Estimated by a model fitted to DFT

With ML-estimated r2SCAN+rVV10, we obtain for cubic ScPt3 (100) deposited on monoclinic ZnAs2 (100) (remark: this method failed a lab check: work of separation) a W_sep of 2.47 J/m2.
With ML-estimated r2SCAN+rVV10, we obtain for hexagonal MnSb (10-11) deposited on fcc Pd (100) a W_sep of 3.35 J/m2.
With ML-estimated r2SCAN+rVV10, we obtain for trigonal CdAs2O6 (10-11) deposited on monoclinic Y2GeO5 (20-1) a W_sep of 1.42 J/m2.
Calculations on tetragonal CoGa3 (111) deposited on corundum-type Mg4Nb2O9 (0001) with ML-estimated r2SCAN+rVV10 (remark: this method failed a lab check: work of separation) yield a W_sep of 0.99 J/m2.
Calculations on cubic K2Pt (110) deposited on orthorhombic antiperovskite Ba3GeO (010) with ML-estimated r2SCAN+rVV10 yield a W_sep of 0.76 J/m2.
With ML-estimated r2SCAN+rVV10, we obtain for rhombohedral CdCl2 (0001) deposited on antifluorite Li2O (111) a W_sep of 0.22 J/m2.
Calculations on orthorhombic PtSi (100) deposited on cubic Li2Te (111) with ML-estimated r2SCAN+rVV10 (remark: this method failed a lab check: work of separation) yield a W_sep of 0.79 J/m2.
With ML-estimated r2SCAN+rVV10, we obtain for Ru (0001) on top of N-terminated Ta2N (−12−11) (ε-Fe2N type) (remark: this method has passed no lab check, and failed one on pairs that react) a W_sep of 4.46 J/m2.
With ML-estimated r2SCAN+rVV10, we obtain for hexagonal Ti (0001) deposited on tetragonal Hf2Si (101) a W_sep of 4.09 J/m2.
Calculations on Pnma BaCu2Se2(100) on Fm-3m PbS(100) with ML-estimated r2SCAN+rVV10 yield a W_sep of 0.89 J/m2.
Calculations on cubic V3Si (111) deposited on rhombohedral CaPdF6 (01-12) with ML-estimated r2SCAN+rVV10 (remark: this method failed a lab check: work of separation) yield a W_sep of 5.36 J/m2.
With ML-estimated r2SCAN+rVV10, we obtain for orthorhombic Nb2C (100) deposited on tetragonal Ni2B (101) a W_sep of 4.31 J/m2.
With ML-estimated r2SCAN+rVV10, we obtain for half-Heusler NbFeSb (110) deposited on tetragonal BaCu2O2 (001) a W_sep of 1.92 J/m2.
Calculations on P-4m2 CdZnTe2(100) [zincblende (110)] on Fm-3m NaCl(110) with ML-estimated r2SCAN+rVV10 yield a W_sep of 0.23 J/m2.
Calculations on P63/mmc Ru(10-11) on P63/mmc Re(0001) with ML-estimated r2SCAN+rVV10 yield a W_sep of 6.16 J/m2.
Calculations on CuZn (110) on top of MoSi-terminated Mo3Si (001) (A15 type) with ML-estimated r2SCAN+rVV10 (remark: this method has passed no lab check, and failed one on pairs that react) yield a W_sep of 3.18 J/m2.
With ML-estimated r2SCAN+rVV10, we obtain for Sr(111) on GaN(11−20) (wurtzite structure) (remark: this method failed its lab check) a W_sep of 1.7 J/m2.
With ML-estimated r2SCAN+rVV10, we obtain for ferroelectric orthorhombic HfO2 (210) deposited on rhombohedral CaSnF6 (01-12) a W_sep of 0.96 J/m2.
With ML-estimated r2SCAN+rVV10, we obtain for Pm-3m BaNbO3(100) on P42/nmc ZrO2(001) (remark: this method failed a lab check: work of separation) a W_sep of 1.28 J/m2.
With ML-estimated r2SCAN+rVV10, we obtain for bcc W (110) deposited on tetragonal Zr2Si (101) a W_sep of 4.56 J/m2.
With ML-estimated r2SCAN+rVV10, we obtain for Ca(001) on Nb2O5(110) (B-type pentoxide structure) (remark: this method failed a lab check: a work of adhesion's change between two substrates) a W_sep of 2.31 J/m2.
With ML-estimated r2SCAN+rVV10, we obtain for L12 VRh3 (100) deposited on rock-salt InTe (111) a W_sep of 2.63 J/m2.
Calculations on Pm-3m ScAl3(110) on P6/mmm ZrB2(11-20) with ML-estimated r2SCAN+rVV10 yield a W_sep of 3.34 J/m2.
With ML-estimated r2SCAN+rVV10, we obtain for Ca (001) on top of ZrC (110) (rock salt type) (remark: this method has passed no lab check, and failed one on pairs that react) a W_sep of 2.73 J/m2.
Calculations on monoclinic Ni3Sn4 (001) deposited on zinc-blende ZnTe (100) with ML-estimated r2SCAN+rVV10 (remark: this method failed a lab check: work of separation) yield a W_sep of 0.93 J/m2.
Calculations on hexagonal ZrB2 (11-20) deposited on orthorhombic LaRh (010) with ML-estimated r2SCAN+rVV10 yield a W_sep of 2.67 J/m2.
With ML-estimated r2SCAN+rVV10, we obtain for B2 VTc (110) deposited on C15 MgCu2 (111) a W_sep of 3.72 J/m2.
With ML-estimated r2SCAN+rVV10, we obtain for orthorhombic AuSn4 (010) deposited on pyrite-type RuTe2 (100) (remark: this method failed a lab check: work of separation) a W_sep of 0.94 J/m2.
With ML-estimated r2SCAN+rVV10, we obtain for tetragonal W2B (211) deposited on cubic BaZrO3 (110) (remark: this method failed a lab check: work of separation) a W_sep of 1.94 J/m2.
With ML-estimated r2SCAN+rVV10, we obtain for CuZn (110) on top of ReB2 (10−10) (rhenium diboride type) (remark: this method has passed no lab check, and failed one on pairs that react) a W_sep of 3.82 J/m2.
Calculations on hexagonal NbSi2 (10-11) deposited on rhombohedral RhF3 (01-12) with ML-estimated r2SCAN+rVV10 (remark: this method failed a lab check: work of separation) yield a W_sep of 2.67 J/m2.
Calculations on D022 NbGa3 (112) deposited on fcc Pt (110) with ML-estimated r2SCAN+rVV10 yield a W_sep of 4.36 J/m2.